The following values are all machine-learning estimates of the named functional's results, rather than calculations or measurements. Some random noise has been added.

According to ML-HSE06, the neutral-pair binding energy for a defect pair in Ge (Fd-3m) with S occupying one Ge site next to a single Ag interstitial equals about 0.9 eV.
The binding energy that ML-HSE06 assigns to a complex of the S_i defect and a single Cr interstitial at nearest-neighbour separation in silicon (remark: all defects neutral) is 0.6 eV.
The value we adopt for the ML-HSE06 binding energy (drop in energy from two distant neutral defects to one neutral pair) of Fe occupying one Ge site and C substituting for Si side by side in SiGe (F-43m) is 0.7 eV.
Question: For Ca on a host lattice site paired with interstitial Ru at nearest-neighbour distance in germanium (remark: all defects neutral), what is the binding energy in ML-HSE06? Answer: 1.94 eV.
As for a dopant-vacancy complex of composition Al2S2V in germanium, the cluster binding energy (isolated neutral vacancy and dopants minus the neutral cluster) with ML-HSE06 comes out at about 5.1 eV.
Entry for Ag substituting for Ge and a substitutional Ba atom side by side in Ge (Fd-3m): ML-HSE06 pair binding energy (neutral charge states, negative if unbound) = 1.45 eV.
Applied to one S atom in an interstitial position added to a vacancy decorated with three Si on adjacent substitutional sites in germanium, ML-HSE06 gives the interstitial binding energy (relative to the existing neutral cluster and a distant neutral interstitial, positive if bound) as 3.9 eV.
For reference, the ML-HSE06 attachment energy (one extra neutral interstitial joining a neutral cluster, positive if bound) for N at an interstitial site added to a dopant-vacancy complex of composition S4V in Si (Fd-3m) is -1.7 eV.
[ML-HSE06] The pairing energy (isolated neutral defects minus neutral pair, positive if bound) for the nearest-neighbour configuration of Sc substituting for Si and one H atom in place of a host Si atom in Si is 2.98 eV.
The table lists the ML-HSE06 incremental binding energy (separate cluster and interstitial minus the combined complex, all neutral) for an interstitial Al atom held at the dopant-decorated vacancy Ga3V in silicon as 3.37 eV.
The binding energy (cost of moving the two defects far apart, all species neutral) that ML-HSE06 assigns to a complex of a substitutional Zr atom and an extra Co atom between lattice sites at nearest-neighbour separation in silicon is 1.43 eV.
The short answer is that the ML-HSE06 neutral binding energy (referenced to the two isolated neutral defects, positive if pairing is favoured) for the 1NN complex of a single Sc interstitial with a single Cr atom replacing Ge in SiGe is 2.49 eV.
ML-HSE06 predicts the neutral-pair binding energy (positive when the pair is more stable than its separate neutral parts) for the Al_Si substitutional defect adjacent to a single N interstitial in SiGe, ordered as zinc blende (the real alloy is random) to be about 1.20 eV.
